Rough figures, taken from calculations and perturbed at random.

For the pair binding energy (P_{Ge}^{+1} + P_{Ge}^{+1} ⇌ (P_{Ge}–P_{Ge})^{+2}, isolated defects minus complex) for P on Ge's site next to P on Ge's site in diamond-cubic Ge (Fd-3m), the approximate DFT-HSE06 value is -0.9 eV.
Approximate r2SCAN+rVV10 with HSE06 band edges predicts the valence band lineup (film measured from the substrate) for P-43m Cu3VSe4(110) on P21/c LaTaO4(100) to be 2.08 eV.
In the case of a substitutional B impurity (Ge or Si site) at the Ge-on-Si(110) interface (1.59×10¹⁴ per cm²), the E_seg (from bulk Ge) from approximate DFT-HSE06 is 0.07 eV.
[approximate r2SCAN+rVV10 with HSE06 band edges] The valence band lineup (film measured from the substrate) for P4mm PbTiO3 (100) on a P21/c As2Se3 (010) substrate is about -0.08 eV.
Applied to Sb_{i} diffusion in 3C-SiC (F-43m, charge state +3) (remark: r2SCAN's barrier changed by -0.59 eV from the smaller supercell to the larger, so it may not be converged in the cell's size; In r2SCAN a form with the displaced host atom further from the guest, or the host further rearranged, lies up to 0.5 eV below the lowest compact form), approximate DFT-r2SCAN gives the E_mig for 3D diffusion as about 3.55 eV.
For a system consisting of the chlorine-silver pair (ClS–AgZn) in zincblende ZnS, the approximate DFT-HSE06 pair binding energy (Fermi energy at the conduction band edge, isolated defects minus complex) is 0.5 eV.
